A fitted model's guesses for real and hypothetical materials (not first-principles results)

When the (001) surface of La2PtSi2 (Immm) is calculated with ML-DFT (r2SCAN), the surface energy per unit area is 0.94 J/m².

We ran ML-r²SCAN+rVV10 on ZnIn6Si2Se2S6 (P-1) and found that its m_h* is 0.86 m₀.

We ran ML-hybrid DFT (HSE06) on the (10-10) surface of MgCN2 (P63/mmc) (from the bulk band edges) and found that its E_vac − E_VBM is 6.48 eV.

We ran ML-DFT (r2SCAN) on a neutral Sc vacancy defect in ScMoFe (Imma) (Sc-rich regime) and found that its formation energy is 3.49 eV.

When Rb3Eu(CO3)3 (Ama2) is calculated with ML-DFT (r2SCAN), the modulus of elasticity in shear is 18.8 GPa.

We ran ML-r²SCAN+rVV10 with HSE06 band edges on a S vacancy defect in KCuS₂ (C2/c) (remark: further charges may be stable) and found that its donor level (+1/0) above E_v is 0.49 eV.

We ran ML-DFT (r2SCAN) on Li₂Ca₂Y₂Si₁₁Pt₉ (R-3m) and found that its plasma frequency is 3.71 eV.

When Pr₂Fe₁₂In₇ (Pmm2) is calculated with ML-DFT (r2SCAN), the heat of formation is -0.03 eV per atom.

When the PdZn/AlN(000-1) metal-semiconductor junction is calculated with ML-r²SCAN with HSE06 band edges (remark: this method failed a lab check), the n-type SBH is 3.49 eV.

We ran ML-r²SCAN with hybrid band edges on amorphous Zn0.8Al0.2O1.1 on GaAs (remark: a learned potential made the glass; this method failed a lab check) and found that its conduction band offset (barrier for electrons) is -0.06 eV.

When Mg₈ScIn₂Ga₆Ir₂ (P4/mmm) is calculated with ML-DFT (r2SCAN), the modulus of elasticity in shear is 35.1 GPa.

We ran ML-HSE06 with spin–orbit coupling on the AlGaAs (Al content 43.75%)–AlAsP (P content 37.5%) heterointerface, (001) orientation, at the in-plane lattice constant of GaAs (remark: this method failed a lab check) and found that its valence band offset ΔE_v (positive if lower in AlAs₀.₆₂₅P₀.₃₇₅) is 0.46 eV.

We ran ML-DFT (r2SCAN) on MoNiB (Pnma) and found that its modulus of elasticity in shear is 164 GPa.

When amorphous Ga86La14 oxynitride with 9% N is calculated with an ML model of a learned potential, the mass density is 4.66 g/cm3.

We ran ML-r²SCAN+rVV10 on a-B₂₁.₄Al₇.₈Y₇P₂.₇O₆₁.₁ (remark: a learned potential made the glass) and found that its E is 71 GPa.

When a (113) slab of MgPd₆Pt (P4/mmm) is calculated with ML-DFT (r2SCAN), the vacuum work function is 4.87 eV.

When the Pb(111)/scheelite-structured SrMoO₄(001) interface is calculated with ML-r²SCAN+rVV10 with HSE06 band edges, the n-type SBH is 0.86 eV.

When substitutional N on the C site in Al₃BC₃ (Imm2) is calculated with ML-DD-RSH-CAM (remark: further charges may be stable), the acceptor level (0/−1) above E_v is 2.31 eV.

When a film of cubic HfRu(110) on monoclinic Lu₂WO₆(100), coincidence cell 2 is calculated with ML-r²SCAN+rVV10 with HSE06 band edges (remark: this method failed a lab check), the n-type SBH is 0.52 eV.

When a-Ge₂Te₇Se is calculated with ML-r²SCAN with HSE06's shift (remark: a learned potential made the glass; this method failed a lab check), the estimated E_Tauc is 0.68 eV.

We ran ML-r²SCAN+rVV10 on tetragonal Cr₅B₃(101) on top of monoclinic YNbO₄(010) (remark: this method failed a lab check) and found that its ideal work of separation (W_sep) is 1.68 J/m².

We ran ML-r²SCAN+rVV10 on a neutral N vacancy defect in C₁₁H₁₀ClNO₃ (P2₁) (N-rich regime) and found that its formation energy is 2.01 eV.

We ran ML-r²SCAN+rVV10 and HSE06 on CaFeSbO₅ (C2/c) and found that its static dielectric constant κ is 13.5.

When MgAu on InP(110) is calculated with ML-DFT (r2SCAN), the interface energy E_int is 0.57 J/m².

We ran an ML model of a dielectric-dependent hybrid with spin–orbit coupling on the β-(Al₀.₃₇₅Ga₀.₆₂₅)₂O₃–β-(Lu₀.₂₅Ga₀.₇₅)₂O₃ heterointerface, (010) orientation, at the in-plane lattice constant of β-Al₀.₂₅Ga₁.₇₅O₃ (remark: this method failed a lab check) and found that its valence band offset ΔE_v (positive if lower in β-Lu₀.₅Ga₁.₅O₃) is -0.11 eV.

We ran ML-DFT (r2SCAN) on a neutral O vacancy defect in CdCuOsRuO₆ (R-3c) (O-rich regime) and found that its formation energy is 3.28 eV.

When a film of cubic CoAl(110) on cubic AlSb(110) is calculated with ML-r²SCAN+rVV10 with HSE06 band edges (remark: this method failed a lab check), the n-type SBH is 0.74 eV.

When the K(110)/ZrO₂(001) (tetragonal zirconia type) interface is calculated with ML-r²SCAN+rVV10 with HSE06 band edges, the n-type SBH is 0.46 eV.

When R-3m Bi4Se3(0001) on P42/mnm MnO2(100) is calculated with ML-r²SCAN+rVV10 (remark: this method failed a lab check), the ideal work of separation (W_sep) is 0.69 J/m².

When the Ta–C antisite pair in Ta₂₆CuC₂₇ (Fm-3m) (charge: 0) is calculated with ML-DFT (r2SCAN), the formation energy of a close antisite pair is 8.71 eV.

We ran ML-DFT (r2SCAN) on Ca₂Ni₃IrAs₄ (Cm) and found that its heat of formation is -0.68 eV per atom.

When substitutional Al on the Mg site in barium magnesium fluoride (BaMgF₄) (Cmc2₁) (growth conditions giving the lowest defect formation energy) is calculated with ML-r²SCAN with HSE06 band edges (remark: further charges may be stable), the formation energy ΔE_f with the Fermi level at the center of the bandgap is -1.99 eV.